Estimates, from a fitted model

Each compound, then its ML-estimated Debye temperature [K]
cubic As0.33Sc0.67 (Im-3m) is 411
V2RuPtSn2 is 314
VBIr2 is 353
tetragonal TbGe2Au2 (I4/mmm) is 213
Mg3Fe7 is 401
LiSbMnO is 263
monoclinic Ba3(SiS2)2 (C2/c) is 243
Cu5Ge11 is 310
CsRb0.85Tl0.15P2Se8 is 141
hexagonal HoLiGe (P-62m) is 343
Cr3Ge0.8N0.2 is 498
Fe5La3O12 is 460
tetragonal Mo5Sn0.8P2.2 (I4/mcm) is 387
tetragonal NaGe2Rh2 (I4/mmm) is 290
Bi2PdZr is 169
VZr is 213